compound; space group; system; method; remark; result
ThCCl; C2/m; -; ML-r2SCAN+rVV10; -; compression modulus 41.0 GPa
SrFeOSe; Pnma; point defect Cr(Sr); ML-DFT-HSE06; further charges may be stable; charge-state transition level (0/−1) referenced to the VBM 2.12 eV